# Predictions of a model fitted to DFT for materials that may not exist

CaCo5O7F3 in Cmc21 | ML-DFT-r2SCAN | m_e* 5.0 mₑ
Ni3Cu in Pm-3m | ML-DFT-r2SCAN | average linear thermal expansivity at room temperature 12.0 ppm/°C
Ta2Si4O13 in P321, trigonal, O-site Cr (CrO) | ML-DD-RSH-CAM (remark: further charges may be stable) | ε(0/+) − E_v 5.01 eV
Pb in the Ti matrix (T = 400 K) | ML-DFT-r2SCAN | grain-boundary segregation free energy ΔG_seg -0.36 eV
elemental selenium(1 1 1) slab in Pnnm, orthorhombic | ML-r²SCAN+rVV10 | surface energy per unit area 0.19 J m⁻²
GaSbO3(0001) slab in P6322, hexagonal | ML-r²SCAN+rVV10 | ionization potential 5.66 eV
Sr-Al-Ga-Ag compound SrAl5Ga5Ag in Imm2, orthorhombic, (0 1 0) surface plane | an ML model of the study of adsorption in HSE06 (starting from r²SCAN's structures) | hybrid-DFT (HSE06) adsorption energy for *Cl -1.51 eV
CsSc(SeO4)2 in P-3 | ML-DFT-r2SCAN (remark: without LO-TO splitting) | highest optical phonon frequency at Γ 973 1/cm
Mo(110) bonded to In2O3(0001) (corundum type) | ML-r²SCAN+rVV10 with HSE06 band edges | n-type Schottky barrier height -0.71 eV
lanthanum gold antimonide (La2Au2Sb) in P4/mbm, tetragonal | ML-DFT-r2SCAN | resistivity ρ at 300 K 79 μΩ·cm
Ru(0001) contact to 1L h-BN | ML-r²SCAN+rVV10 | work per unit area to rigidly separate the interface 0.46 J m⁻²
InP/Al0.125Ga0.875Sb heterojunction, (001) orientation, at the in-plane lattice constant of InP | ML-HSE06 with spin–orbit coupling (remark: this method failed a lab check) | CBM of the second layer relative to the first layer 0.56 eV